Rough figures, taken from calculations and perturbed at random

compound; system; theory; remark; result
3C-GaP; N_P-Si_Ga complex; approximate HSE06; -; Fermi-level-dependent binding energy at mid-gap -0.08 eV
zinc-blende SiGe; nearest-neighbor pair of carbon substituting for silicon and substitutional boron on the silicon sublattice, an ordered alloy; approximate HSE06; "B_Si–C_Si(-1) can rearrange into a lower defect; B_Si(-1) can rearrange into a lower defect; C_Si(0) can rearrange into a lower defect"; binding energy in the neutral charge state 0.15 eV